Estimated by a model fitted to DFT

estimated HSE06 run on monoclinic ZrO2, one Be atom in place of a host Zr atom next to the Ba-on-Zr substitution finished: binding energy when E_F lies at the conduction band's bottom = 0.28 eV
surrogate HSE06 run on 4H-SiC, 1NN complex of Ge on the C sublattice with one Se atom in place of a host Si atom finished: binding energy at E_F = mid-gap = 0.57 eV
ML-HSE06 run on polar orthorhombic HfO2, nearest-neighbor pair of a Co_i interstitial and substitutional nitrogen on the oxygen sublattice finished: binding energy (positive if they attract) (N_O(-1) + Co_i(+2) → N_O–Co_i(+1)) = 0.91 eV
ML-estimated HSE06 run on Si-I, 1NN complex of Sc substituting for Si with a single F interstitial finished: binding energy when E_F lies at mid-gap = 1.28 eV
surrogate HSE06 run on α-Al2O3, Sn_Al substitutional defect and one W atom in place of a host Al atom on neighbouring sites (remark: shallow levels aren't counted) finished: -2/-3 level relative to the VBM = 7.63 eV
ML-estimated r2SCAN run on GaN (space group P63mc), interstitially diffusing Mo with charge +4, wurtzite finished: kinetic barrier to long-range diffusion = 1.72 eV